A fitted model's guesses for real and hypothetical materials (not calculations).

We ran ML-DFT-r2SCAN on CrCoGa in P-62m and found that its E_form is -0.04 eV atom⁻¹. When K2MgCd2O4 in C2/m is calculated with ML-DFT-r2SCAN, the estimated band gap is 1.60 eV. When amorphous Hf15.9Zr9.2Y6.7B5.2O52.9N10.1 is calculated with ML-DFT-r2SCAN (remark: a learned potential made the glass), the zero-frequency dielectric constant is 20.1. When the (2-10) surface of Tl2Sb2SeTe3 in P-1 is calculated with ML-DFT-r2SCAN, the E_surf is 0.17 J/m^2. When In0.0625Al0.5Ga0.4375As/AlP on GaAs(001) is calculated with ML-HSE06 with spin–orbit coupling (remark: this method failed a lab check), the VBM of In0.0625Al0.5Ga0.4375As relative to AlP is 0.67 eV. We ran ML-HSE06 with spin–orbit coupling on the interface of In0.75Ga0.25As0.375P0.625 with AlSb (substrate: InP(001)) (remark: this method failed a lab check) and found that its CBM of AlSb relative to In0.75Ga0.25As0.375P0.625 is 0.69 eV. When the Zr-Ni-Zn-In compound ZrNiZnIn in F-43m, cubic is calculated with ML-DFT-r2SCAN, the ħω_p is 4.86 eV. We ran ML-r²SCAN+rVV10 with HSE06 band edges on a NbN (100) contact to ML phosphorene (remark: this method failed a lab check) and found that its n-type SBH is 0.16 eV. When Fd-3m LaRh2(110) on Fm-3m SrS(100), fit 2 is calculated with ML-r²SCAN+rVV10 with HSE06 band edges (remark: this method failed a lab check), the n-type SBH is 0.74 eV. When monolayer MoSSe (Se side down) on TiN(100) is calculated with ML-r²SCAN+rVV10 with HSE06 band edges (remark: this method failed a lab check), the n-type SBH is 0.26 eV. We ran ML-r²SCAN+rVV10 on amorphous Al36.5Mg10.3O29.8N23.4 (remark: a learned potential made the glass) and found that its Young's modulus is 178 GPa. When the diamond (110)–SrGe interface is calculated with ML-r²SCAN with HSE06 band edges (remark: this method failed a lab check), the n-type SBH is 3.86 eV.